scandium oxide bromide (ScOBr) in C2/m, #12 by ML-r²SCAN+rVV10 (remark: without LO-TO splitting) => maximum zone-center phonon frequency (no LO-TO splitting) 603 cm^-1
NaAlF4 in Cmcm by ML-r2SCAN (remark: without LO-TO splitting) => maximum zone-center phonon frequency (no LO-TO splitting) 710 cm^-1
In2O2(TeO3) in P21/c by ML-r2SCAN (remark: without LO-TO splitting) => maximum zone-center phonon frequency (no LO-TO splitting) 759 cm^-1
Ba₃In₂P₄ in C2/c, #15 by ML-r2SCAN (remark: without LO-TO splitting) => maximum zone-center phonon frequency (no LO-TO splitting) 308 cm^-1
Ba4ZnS5 in R3m by ML-r2SCAN (remark: without LO-TO splitting) => maximum zone-center phonon frequency (no LO-TO splitting) 298 cm^-1
KAl₃V₃CrO₁₃ in P2₁, #4 by ML-r²SCAN+U (remark: without LO-TO splitting) => maximum zone-center phonon frequency (no LO-TO splitting) 918 cm^-1
K₃As₂Te₄ in P2₁/c, #14 by ML-r2SCAN (remark: without LO-TO splitting) => maximum zone-center phonon frequency (no LO-TO splitting) 246 cm^-1
Cu₄NiSnGePt₃ in Fm3̄m, #225 by ML-r2SCAN (remark: without LO-TO splitting) => maximum zone-center phonon frequency (no LO-TO splitting) 227 cm^-1
YCoSi in Pnma, #62 by ML-r2SCAN (remark: without LO-TO splitting) => maximum zone-center phonon frequency (no LO-TO splitting) 340 cm^-1
Mg₃Si₂Ge₄O₁₅ in Ama2, #40 by ML-r2SCAN (remark: without LO-TO splitting) => maximum zone-center phonon frequency (no LO-TO splitting) 1081 cm^-1
CsInS₂ in C2/c, #15 by ML-r²SCAN+rVV10 (remark: without LO-TO splitting) => maximum zone-center phonon frequency (no LO-TO splitting) 346 cm^-1
V₂GeNi in I4/mmm, #139 by ML-r2SCAN (remark: without LO-TO splitting) => maximum zone-center phonon frequency (no LO-TO splitting) 291 cm^-1